# ML estimates for real and hypothetical materials (not first-principles results)

When InMgO2 [#131] is calculated with ML-r2SCAN, the conduction-band effective mass is 0.39 mₑ.